compound  space group  system  theory  remark  transition level above valence band (+1/0) [eV]
BTeCl  Pnnm, orthorhombic  point defect Te_B  ML-HSE06 hybrid DFT  further charges may be stable  1.13